Machine-learning estimates for known or invented materials.

ML-HSE gives monoclinic RbKGeSe$_{2}$S (space group C2/m, #12) an ion-clamped dielectric constant of 3.8. ML-r²SCAN with HSE06 band edges predicts that the TiP–Si(100) interface (remark: this method failed a lab check) has an n-type Schottky barrier of 0.4 eV.